{"compound": "Nb-Ti-La-O glass (cation ratio Nb:Ti:La = 59:22:19)", "method": "ML-r2SCAN with HSE06's shift", "remark": "a learned potential made the glass; this method failed a lab check", "predicted Tauc gap [eV]": 4.2}
{"compound": "Al3Sc(111)–MoO3(100) interface", "method": "ML-r2SCAN+rVV10 with HSE06 band edges", "electron barrier [eV]": 0.3}
{"compound": "Fm-3m Au(111) on P21/c Pb2O3(10-1)", "method": "ML-r2SCAN+rVV10", "remark": "this method failed a lab check", "work of separation [J/m²]": 1.0}
{"compound": "Te-Ge-Se-Au glass (24 at.% Ge, 17 at.% Se and 7 at.% Au, balance Te)", "method": "ML-r2SCAN+D3", "remark": "a learned potential made the glass", "predicted gap without tail states [eV]": 1.1}
{"compound": "rhombohedral Ir2Pt6BSi3", "space_group": "#160", "system": "(11-20)-oriented surface", "method": "ML-r²SCAN", "work function [eV]": 5.1}
{"compound": "orthorhombic Ca2Ti8MnN2", "space_group": "#63", "system": "neutral vacant N site, N-rich", "method": "ML-r²SCAN", "defect formation energy [eV]": 4.4}
{"compound": "triclinic ThAlIn3GaSe4Br7", "space_group": "#2", "method": "ML-r2SCAN+rVV10", "hole mass [m_e]": 3}
{"compound": "triclinic MnZnP7", "space_group": "#1", "method": "ML-GW (G₀W₀@r2SCAN)", "predicted band gap [eV]": 0.8}
{"compound": "cubic Li2S", "space_group": "#224", "method": "ML-HSE", "electronic permittivity": 3.7}
{"compound": "YInO3/PbTiO3 on K0.5Ag0.5SbO3(001)", "method": "an ML model of a dielectric-dependent hybrid with spin–orbit coupling", "remark": "this method failed a lab check", "hole barrier from the first layer into the second [eV]": -1.0}
{"compound": "monolayer MoS2 on Tl(0001)", "method": "ML-r2SCAN+rVV10 with HSE06 band edges", "remark": "this method failed a lab check", "electron barrier [eV]": 0.2}
{"compound": "AlCo3RuC", "space_group": "P-6m2", "method": "ML-r2SCAN+rVV10", "predicted band gap [eV]": 0.0}